Surrogate-model predictions

{"formula": "barium stannate (100) grown on iron diphosphide (101)", "xc": "ML-estimated r2SCAN+rVV10", "separation work [J m⁻²]": 1.62}
{"formula": "LaNi2(111) grown on BaPd(010)", "xc": "ML-estimated r2SCAN+rVV10", "separation work [J m⁻²]": 1.22}
{"formula": "Fd-3m HfMo2(110) on P2/c ScTaO4(110)", "xc": "ML-estimated r2SCAN+rVV10", "remark": "this method failed a lab check: work of separation", "separation work [J m⁻²]": 2.42}
{"formula": "HoHg(110) grown on tungsten trioxide (001)", "xc": "ML-estimated r2SCAN+rVV10", "remark": "this method failed a lab check: work of separation", "separation work [J m⁻²]": 2.41}
{"formula": "titanium diboride (10-12) grown on silver thioarsenite (11-20)", "xc": "ML-estimated r2SCAN+rVV10", "remark": "this method failed a lab check: work of separation", "separation work [J m⁻²]": 2.67}
{"formula": "Cmmm Nb5B6(010) on P-421c Pd4S(001)", "xc": "ML-estimated r2SCAN+rVV10", "separation work [J m⁻²]": 5.01}
{"formula": "Ti5Al2C3(0001) grown on VRh3(100)", "xc": "ML-estimated r2SCAN+rVV10", "separation work [J m⁻²]": 5.33}
{"formula": "ditantalum nitride (0001) grown on magnesium antimonate (101)", "xc": "ML-estimated r2SCAN+rVV10", "remark": "this method failed a lab check: work of separation", "separation work [J m⁻²]": 4.1}
{"formula": "P4/nmm Ba2OTe(001) on R-3m Bi2Se3(0001)", "xc": "ML-estimated r2SCAN+rVV10", "separation work [J m⁻²]": 0.37}
{"formula": "cadmium(0001) grown on LaRu2(111)", "xc": "ML-estimated r2SCAN+rVV10", "separation work [J m⁻²]": 1.98}
{"formula": "La(001) on In2O3(0001) (corundum structure)", "xc": "ML-estimated r2SCAN+rVV10", "remark": "this method failed a lab check: a work of adhesion's change between two substrates", "ideal work of separation (W_sep) [J m⁻²]": 3.23}
{"formula": "tungsten disilicide (101) grown on yttrium orthovanadate (110)", "xc": "ML-estimated r2SCAN+rVV10", "remark": "this method failed a lab check: work of separation", "separation work [J m⁻²]": 0.88}